Machine-learning estimates, not calculations

| crystal | space group | case | method | result |
|---|---|---|---|---|
| baddeleyite (ZrO$_2$) | - | $\mathrm{Cl_{i}}$–$\mathrm{Na_{i}}$ complex | estimated HSE | binding energy (neutral defects, energy released on pairing) 2.04 eV |
| GaN | - | $\mathrm{Re_{Ga}}$–$\mathrm{N_{i}}$ complex | surrogate HSE | binding energy (($\mathrm{Re_{Ga}}$–$\mathrm{N_{i}}$)$^{0}$ from $\mathrm{Re_{Ga}}^{0}$ + $\mathrm{N_{i}}^{0}$, energy released on pairing) 2.03 eV |
| zinc-blende GaAs | F-43m | O on As's site next to O on As's site | estimated HSE | binding energy (($\mathrm{O_{As}}$–$\mathrm{O_{As}}$)$^{2+}$ from $\mathrm{O_{As}}^{+}$ + $\mathrm{O_{As}}^{+}$, energy released on pairing) 0.16 eV |
| TiO2 | I41/amd | W migration by the interstitial mechanism, anatase, charge +2 | surrogate r²SCAN | migration barrier 1.82 eV |